Surrogate-model predictions

[ML-HSE06] CaF2 in Fm-3m, La on Ca's site next to Zn on Ca's site: association energy (positive = bound) for neutral pair from neutral constituents = 1.4 eV
[ML-predicted HSE06] AlN, Zn–C defect pair (Zn_Al–C_i) (remark: shallow levels aren't counted): transition level ε(2−/1−) measured from the VBM = 4.33 eV
[estimated HSE06] baddeleyite (ZrO2), Cu–O defect pair (Cu_i–O_i): association energy (positive = bound) for (Cu_i-O_i)¹⁻ formed from Cu_i¹⁺ + O_i²⁻ = 0.78 eV
[estimated HSE06] monoclinic ordered Hf0.5Zr0.5O2 in Pc, Al–vacancy defect pair (AlHf–VZr), ordered alloy structure: association energy (positive = bound) for (Al_Hf-Va_Zr)⁰ formed from Al_Hf⁰ + Va_Zr⁰ = 1.06 eV
[ML-estimated HSE06] monoclinic InGaZnO4 in P2/m, Al–Ca defect pair (AlZn–CaZn), ordered alloy structure: association energy (positive = bound) for (Al_Zn-Ca_Zn)¹⁺ formed from Al_Zn¹⁺ + Ca_Zn⁰ = 0.07 eV
[ML-predicted HSE06] beta-Si3N4, C–Zr defect pair (CSi–ZrSi): association energy (positive = bound) for (C_Si-Zr_Si)²⁻ formed from C_Si²⁻ + Zr_Si⁰ = 1.83 eV
[ML-predicted HSE06] 2H-WS2, Al–Fe defect pair (AlW–FeW): association energy (positive = bound) for neutral pair from neutral constituents = 0.05 eV
[ML-predicted r²SCAN] wurtzite BeO, interstitial La (La_i) diffusion, triply positive: migration barrier = 2.61 eV
[ML-predicted HSE06] bulk 2H-WSe2, interstitial Hf (Hf_i) diffusion, singly positive: migration barrier = 1.91 eV
[estimated HSE06] zircon (ZrSiO4), Sc–Sn defect pair (ScZr–SnZr): association energy (positive = bound) for (Sc_Zr-Sn_Zr)¹⁺ formed from Sc_Zr⁰ + Sn_Zr¹⁺ = 0.05 eV
[ML-HSE06] bulk 2H-MoS2, interstitial Cl (Cl_i) diffusion, singly positive: migration barrier = 0.79 eV
[ML-estimated HSE06] α-quartz SiO2, As–Nb defect pair (AsO–NbSi): association energy (positive = bound) for (As_O-Nb_Si)¹⁺ formed from As_O⁰ + Nb_Si¹⁺ = 1.24 eV
[ML-predicted HSE06] Si, Pd–Co defect pair (Pd_Si–Co_i): association energy (positive = bound) for neutral pair from neutral constituents = 1.2 eV
[ML-predicted HSE06] quartz-type GeO2, Mg–N defect pair (MgGe–NO) (remark: shallow levels aren't counted): transition level ε(2−/1−) measured from the VBM = 3.99 eV
[ML-HSE06] hexagonal La2O3 in P-3m1, Ti–La defect pair (Ti_La–La_i): association energy (positive = bound) for (Ti_La-La_i)³⁺ formed from Ti_La⁰ + La_i³⁺ = 0.88 eV
[ML-HSE06] baddeleyite-type HfO2, Be–Y defect pair (BeHf–YHf): association energy (positive = bound) for (Be_Hf-Y_Hf)¹⁺ formed from Be_Hf¹⁺ + Y_Hf⁰ = 1.39 eV
[estimated HSE06] zincblende Si0.5Ge0.5, As–Be defect pair (As_Si–Be_i), ordered alloy structure: association energy (positive = bound) for neutral pair from neutral constituents = 0.16 eV
[surrogate HSE06] corundum (Al2O3), Si–Ni defect pair (Si_Al–Ni_i) (remark: shallow levels aren't counted): transition level ε(2+/3+) measured from the VBM = 2.35 eV
[estimated HSE06] romarchite (SnO), La–Co defect pair (La_Sn–Co_i): association energy (positive = bound) for (La_Sn-Co_i)¹⁺ formed from La_Sn¹⁻ + Co_i²⁺ = 0.83 eV
[surrogate HSE06] rhombohedral YOF, vacancy-mediated Be diffusion on the Y sublattice, net charge -4: migration barrier = 2.41 eV
[ML-estimated HSE06] cubic Sc2O3, Ge–S defect pair (GeSc–SO): association energy (positive = bound) for (Ge_Sc-S_O)¹⁻ formed from Ge_Sc¹⁻ + S_O⁰ = 0.9 eV
[surrogate HSE06] GaSb in F-43m, Br migration by the interstitial mechanism, zinc-blende, charge +1: migration barrier = 1.16 eV
[estimated HSE06] GaN, Re-for-Ga substitution neighboring a vanadium interstitial (remark: shallow levels aren't counted): transition level ε(5+/6+) measured from the VBM = 0 eV
[surrogate HSE06] beta-Ga2O3 in C2/m, P on O's site next to interstitial Na (remark: shallow levels aren't counted): transition level ε(4+/5+) measured from the VBM = 0.91 eV